Estimates for ideal, clean interfaces

ML-predicted r²SCAN+rVV10 run on interface between Ag(001) and C-terminated Ti3AlC(001) (remark: this method has passed no lab check, and failed one on pairs that react) finished: work of separation = 2.03 J/m²